Learned estimates of DFT results for possibly hypothetical materials:

With ML-r2SCAN meta-GGA, we obtain for K₂Al₆ZnSi₃SnO₁₉ (P1̄, no. 2) an electronic part of the relative permittivity at the r²SCAN level of 2.5.

Calculations on MnBi₂Se₄ (Fd3̄m, no. 227) with ML-r²SCAN and HSE06 yield an electronic part of the relative permittivity (ε_el) of 10.

With ML-HSE06, on the structure from r²SCAN+U, we obtain for Li4FeGe2O7 (Cc) an electronic part of the relative permittivity (ε_el) of 2.9.

With ML-r2SCAN meta-GGA, we obtain for Sr6HoSc(BO3)6 (R-3) an electronic part of the relative permittivity (ε_el) of 3.1.

Calculations on LiCrGe2O6 (C2/c) with ML-HSE06 hybrid DFT yield an electronic part of the relative permittivity (ε_el) of 3.5.

With ML-r2SCAN meta-GGA, we obtain for Pr₂O₂Te (praseodymium oxytelluride) (I4/mmm, no. 139) an electronic part of the relative permittivity at the r²SCAN level of 6.3.

With ML-HSE06 hybrid DFT, we obtain for NiMn₂O₄ (nickel manganite) (Cm, no. 8) an electronic part of the relative permittivity (ε_el) of 5.8.

Calculations on Na₄Pu₃AsS₈ (R3̄m, no. 166) with ML-HSE06 hybrid DFT yield an electronic part of the relative permittivity (ε_el) of 5.9.

With ML-r²SCAN+U and HSE06, we obtain for SrCoP₂O₇ (P2₁/c, no. 14) an electronic part of the relative permittivity (ε_el) of 2.7.

Calculations on NiSc₇Cl₁₂ (R3̄, no. 148) with ML-HSE06 hybrid DFT yield an electronic part of the relative permittivity (ε_el) of 6.4.

Calculations on Nd₂Hf₃O₈Cl₂ (Pbcn, no. 60) with ML-HSE06 hybrid DFT yield an electronic part of the relative permittivity (ε_el) of 3.7.

Calculations on Al2SeS2 (I41md) with ML-HSE06 hybrid DFT yield an electronic part of the relative permittivity (ε_el) of 4.3.

Calculations on SrZnB₂O₅ (P1̄, no. 2) with ML-HSE06 hybrid DFT yield an electronic part of the relative permittivity (ε_el) of 2.8.

Calculations on RbAgCO₃ (R3, no. 146) with ML-r2SCAN meta-GGA yield an electronic part of the relative permittivity (ε_el) of 2.8.

Calculations on RbPrTe₂ (R3̄, no. 148) with ML-r2SCAN meta-GGA yield an electronic part of the relative permittivity at the r²SCAN level of 5.9.

Calculations on TeGeMoO₆ (P4₂nm, no. 102) with ML-r²SCAN+U and HSE06 yield an electronic part of the relative permittivity (ε_el) of 5.7.

With ML-r²SCAN and r²SCAN+rVV10, we obtain for Tl₄I₃F (Immm, no. 71) an electronic part of the relative permittivity (ε_el) of 5.4.

Calculations on KSrBiHfO₆ (F4̄3m, no. 216) with ML-r2SCAN meta-GGA yield an electronic part of the relative permittivity at the r²SCAN level of 4.4.

Calculations on Tm₃MoO₇ (Cmcm, no. 63) with ML-HSE06 hybrid DFT yield an electronic part of the relative permittivity (ε_el) of 4.6.

Calculations on Na₂HgS₂ (P4₂/ncm, no. 138) with ML-HSEsol yield an electronic part of the relative permittivity (ε_el) of 3.9.

With ML-HSE06, on the structure from r²SCAN, we obtain for CrZr₁₅O₇N₁₇ (P1, no. 1) an electronic part of the relative permittivity (ε_el) of 7.0.

Calculations on SrCN2 (Pnnm) with ML-r2SCAN meta-GGA yield an electronic part of the relative permittivity (ε_el) of 3.0.

With ML-r2SCAN meta-GGA, we obtain for Rb3AgTe2 (R-3c) an electronic part of the relative permittivity at the r²SCAN level of 3.5.

With ML-r2SCAN meta-GGA, we obtain for BiVO₃ (R3, no. 146) an electronic part of the relative permittivity (ε_el) of 7.6.

With ML-HSE06 hybrid DFT, we obtain for CaY2S4 (Fd-3m) an electronic part of the relative permittivity (ε_el) of 4.5.

Calculations on Na₂Mn₃O₇ (P1̄, no. 2) with ML-HSE06 hybrid DFT yield an electronic part of the relative permittivity (ε_el) of 4.5.

Calculations on RhNbO₄ (I4₁md, no. 109) with ML-HSE06 hybrid DFT yield an electronic part of the relative permittivity (ε_el) of 6.8.

With ML-r²SCAN0, we obtain for NaCaLuF₆ (Imm2, no. 44) an electronic part of the relative permittivity (ε_el) of 2.1.

Calculations on ThIn₆Te₃Se₈ (P6₃/mmc, no. 194) with ML-r2SCAN meta-GGA yield an electronic part of the relative permittivity at the r²SCAN level of 7.7.

Calculations on RbYPo₂ (R3̄m, no. 166) with ML-HSE06 hybrid DFT yield an electronic part of the relative permittivity (ε_el) of 6.5.

Calculations on Rb₂PuI₆ (Fm3̄m, no. 225) with ML-r²SCAN and r²SCAN+rVV10 yield an electronic part of the relative permittivity (ε_el) of 4.5.

Calculations on BiGeCl₇ (P2₁, no. 4) with ML-HSE06 hybrid DFT yield an electronic part of the relative permittivity (ε_el) of 3.3.